According to ML-r2SCANh, tetragonal Li$_{2}$EuGeS$_{4}$ (I$\bar{4}$2m) (remark: without LO-TO splitting) has a maximum zone-center phonon frequency (no LO-TO splitting) of 419 1/cm.
At the ML-r2SCAN level, monoclinic Co$_{3}$Ni$_{7}$ (C2/m) shows a formation energy from the elements of 0.0 eV atom⁻¹.
At the ML-HSE06 + SOC level, the AlAs$_{0.5625}$P$_{0.4375}$/Al$_{0.1875}$Ga$_{0.8125}$As$_{0.75}$Sb$_{0.25}$ heterojunction on GaAs(001) (remark: this method failed a lab check) shows a conduction band offset E$_{c}$(second layer) − E$_{c}$(first layer) of 0.3 eV.
At the ML-r2SCAN+rVV10 level, the (116) surface of Ir7InSn2 (I4/mmm) shows a WF of 4.9 eV.
At the ML-HSE06 + SOC level, the In$_{0.25}$Al$_{0.75}$N/Al$_{0.0625}$Ga$_{0.9375}$N heterojunction on AlN(0001) (remark: this method failed a lab check) shows a conduction band offset E$_{c}$(second layer) − E$_{c}$(first layer) of 0.1 eV.
At the ML-r2SCAN level, KTeOF3 (P42/n) shows a CBM effective mass of 1.8 mₑ.
At the ML-HSE06 level, a Si antisite on the Rh site in monoclinic ZnSi$_{3}$SnRh$_{2}$Se$_{6}$ (C2/c) (remark: further charges may be stable) shows a donor level (+/0) above E$_{v}$ of 0.4 eV.
At the ML-r2SCAN level, monoclinic RuGaPt$_{6}$ (C2/m) shows a bulk modulus B$_{0}$ of 255 GPa.